NaBa4Fe3O12 (Im-3m) has an ML-estimated lattice parameter a that is 7.26 angstroms. Worth remembering: Na2NdO11Sb5 (P4/mbm) has an ML-estimated lattice parameter a of 8.99 ångströms. The ML-estimated lattice constant a of CrSe3 (P63/mcm) is on the order of 5.648 Å.